Machine-learning estimates, not calculations

- Ia-3d Y3Al5O12(110) on F-43m LiZnN(110): surrogate r2SCAN+rVV10 work of separation 2.27 J/m²
- I4/mcm Ta2Ni(211) on Fm-3m Cu(100): surrogate r2SCAN+rVV10 work of separation 4.22 J/m²
- film of ZnTe (110) on ScN (100): surrogate r2SCAN+rVV10 work of separation 0.47 J/m²
- Pnma BaH2(001) on I4/mmm Ba2SnO4(001): surrogate r2SCAN+rVV10 work of separation 0.65 J/m²
- film of LaMg (100) on VN (100): surrogate r2SCAN+rVV10 work of separation 1.95 J/m²
- film of TiSb₂ (101) on Ag₂MoO₄ (110): surrogate r2SCAN+rVV10 (remark: this method failed a lab check: work of separation) work of separation 1.56 J/m²
- film of ScAuSn (100) on ZrCoBi (110): surrogate r2SCAN+rVV10 work of separation 1.91 J/m²
- P63/mmc Ti2AlN(0001) on P6222 TaGe2(10-11): surrogate r2SCAN+rVV10 work of separation 4.1 J/m²
- film of ZrTe (112̄0) on Sr (101̄1): surrogate r2SCAN+rVV10 work of separation 1.13 J/m²
- film of SrSn (010) on MoSe₂ (0001): surrogate r2SCAN+rVV10 (remark: this method failed a lab check: work of separation) work of separation 0.72 J/m²
- Fd-3m SrPd2(100) on Aem2 Bi2TeO5(100): surrogate r2SCAN+rVV10 (remark: this method failed a lab check: work of separation) work of separation 1.26 J/m²
- Cmcm NiB(111) on P-421m BaS3(100): surrogate r2SCAN+rVV10 (remark: this method failed a lab check: work of separation) work of separation 1.06 J/m²
- film of CuBr (110) on ScAlN₂ (110) [wurtzite (10-10)]: surrogate r2SCAN+rVV10 work of separation 0.97 J/m²
- film of AlB2-type YSi₂ (112̄0) on RbNdO₂ (101̄4): surrogate r2SCAN+rVV10 (remark: this method failed a lab check: work of separation) work of separation 0.82 J/m²
- film of trigonal Pr₂O₃ (0001) on SrCN₂ (011̄2): surrogate r2SCAN+rVV10 work of separation 0.93 J/m²
- film of LaPd₃ (110) on BaSnO₃ (100): surrogate r2SCAN+rVV10 (remark: this method failed a lab check: work of separation) work of separation 2.4 J/m²